Machine-learning estimates for possibly hypothetical materials (not simulated directly).

When amorphous silicon yttrium titanium oxide (Si$_{0.54}$Y$_{0.25}$Ti$_{0.21}$O$_{1.875}$) is calculated with an ML model of a learned potential, the density is 3.31 g/cm³.
When LaOF (001) (P4/nmm) with a BaTe (100) (Fm$\bar{3}$m) overlayer, lattice match 2 is calculated with ML-r²SCAN+rVV10 with HSE06 band edges, the valence offset (film less substrate) is 2.29 eV.
When the (013) surface of MnTiRe [Imma] is calculated with ML-DFT (r2SCAN), the work function is 4.04 eV.
When amorphous Hf0.8Y0.2O1.9 on monolayer MoTe2 is calculated with ML-r²SCAN with hybrid band edges (remark: a learned potential made the glass; this method failed a lab check), the electron barrier is 2.01 eV.
We ran ML-hybrid DFT (HSE06) on a vacant O site in ZnSc$_{2}$TiO$_{6}$ [R3] (remark: further charges may be stable) and found that its transition level above valence band (+1/0) is 3.68 eV.
We ran ML-r²SCAN+rVV10 on Ti$_{2}$Ni$_{4}$P$_{3}$ [Pm] and found that its estimated band gap is 0.00 eV.
When the Nd$_{3}$AgSiS$_{7}$(10$\bar{1}$0) surface [P6$_{3}$] is calculated with ML-DFT (r2SCAN) (remark: 4f levels left out), the ionization energy is 5.67 eV.
When the Ta (110)–Si$_{3}$N$_{4}$ (0001) (α-silicon nitride type) interface is calculated with ML-r²SCAN+rVV10 with HSE06 band edges, the electron barrier is 3.62 eV.